Estimates for ideal, clean interfaces

[surrogate r²SCAN+rVV10] film of YPt3(111) on LaCuO2(01-12) (remark: this method failed a lab check: work of separation): work of separation = 1.46 J/m²
[surrogate r²SCAN+rVV10] P63/mmc Mg(0001) on Fd-3m ZrMo2(111): work of separation = 3.3 J/m²
[surrogate r²SCAN+rVV10] P63/mmc Ti2GaC(0001) on Pm-3m HoHg(111): work of separation = 3.11 J/m²
[surrogate r²SCAN+rVV10] P63/mcm Ti5Si3(0001) on P-3m1 BaMg2Bi2(0001) (remark: this method failed a lab check: work of separation): work of separation = 1.67 J/m²
[surrogate r²SCAN+rVV10] film of TaSi2(10-10) on Mg(0001): work of separation = 1.97 J/m²
[surrogate r²SCAN+rVV10] film of Zn3P2(001) on BaZrO3(100): work of separation = 0.97 J/m²
[surrogate r²SCAN+rVV10] film of SrSn2As2(0001) on cubic CdSe(110) (remark: this method failed a lab check: work of separation): work of separation = 0.31 J/m²
[surrogate r²SCAN+rVV10] P213 PdGa(110) on Pca21 ZrO2(100) (remark: this method failed a lab check: work of separation): work of separation = 0.98 J/m²
[surrogate r²SCAN+rVV10] Fm-3m SrCl2(110) on Fd-3m Si(110): work of separation = 0.43 J/m²
[surrogate r²SCAN+rVV10] Fm-3m Ac(111) on R-3m RbTbSe2(10-14) (remark: this method failed a lab check: work of separation): work of separation = 0.85 J/m²
[surrogate r²SCAN+rVV10] film of Zr3GeO8(001) on Bi2Se3(0001): work of separation = 0.3 J/m²
[surrogate r²SCAN+rVV10] film of TaN(11-20) [P-62m] on VTc(100): work of separation = 5.41 J/m²